According to ML-r2SCAN, Ce1 O6 Th2(0001) (space group P-3m1, trigonal) has an ionisation energy of 6.20 eV.

According to ML-HSE06, a missing S atom (VS) in Ag1 Co1 S4 (space group P2_1/c, monoclinic) (remark: further charges may be stable) has a (+/0) CTL above the VBM of 0.10 eV.

At the ML-r2SCAN level, Li2 Nb1 O6 Ta1 (space group P2_12_12, orthorhombic) shows an electron effective mass m* of 2.25 mₑ.

According to ML-HSE06, Cs2 F6 Mn1 Zn1 (space group Fm-3m, cubic) has an optical permittivity ε_opt of 2.48.